Crystal, Space group, System, Theory, Remark, Result
cubic CaSeO4 (calcium selenate), P-43m, (110) face, ML-DFT (r2SCAN), -, VBM depth below vacuum 7.8 eV
amorphous Sb11Te56S33, -, -, ML-r2SCAN+rVV10, a learned potential made the glass, gravimetric density 4.9 g/cc
monoclinic Bi2 O4 Pb1, C2/c, Bi vacancy, ML-r2SCAN with HSE06 band edges, further charges may be stable, (0/-) level relative to the valence band maximum 0.9 eV
rhombohedral C1 N3 Sc8, R-3m, -, ML-r2SCAN+rVV10, -, bulk elastic modulus 106 GPa
cubic C7 Ti8, Fm-3m, -, ML-DFT (r2SCAN), -, intrinsic resistivity at 300 K 28 μΩ cm
hexagonal Co1 Ga6 Ge2, P-62m, -, ML-DFT (r2SCAN), -, intrinsic resistivity at 300 K 26 μΩ cm
PtZr2Se6, P-31m, -, ML-hybrid DFT (HSE06), -, predicted bandgap energy 0.8 eV
cubic BeSe(110) contacted by hexagonal V2AlC(0001), -, -, ML-r2SCAN+rVV10 with HSE06 band edges, this method failed a lab check, electron injection barrier 1.0 eV
Cu2MgSiSe2S2, Fmm2, S on Se's site, ML-hybrid DFT (HSE06), further charges may be stable, (+/0) level relative to the valence band maximum 0.0 eV
monoclinic Cr1 O8 P2 Sb1, P2_1/m, -, ML-hybrid DFT (HSE06), -, ion-clamped dielectric constant 3.3
orthorhombic Na3 O4 Sc1, Pmn2_1, -, ML-r2SCAN+U, -, bulk elastic modulus 54 GPa
triclinic Al3 H20 Na9, P1, temp. 300 K, ML-DFT (r2SCAN), -, isotopically pure lattice thermal conductivity 1.2 W/mK
Sr6PaSiO10, Fm-3m, -, ML-DFT (r2SCAN), -, shear elastic modulus 53 GPa
Pm-3m CsPbBr3(100) on Cm ScAl3N4(010) [wurtzite (11-20)], -, -, ML-r2SCAN+rVV10 with HSE06 band edges, -, valence band lineup (CsPbBr3 measured from ScAl3N4) 1.6 eV
orthorhombic SrClF (strontium chlorofluoride), Pnma, (101) face, ML-DFT (r2SCAN), -, surface energy 0.5 J/m2
W3Cr electrode on amorphous HfSiO4, -, -, ML-DFT (r2SCAN), a learned potential made the glass; this method failed a lab check, effective work function (EWF) 4.2 eV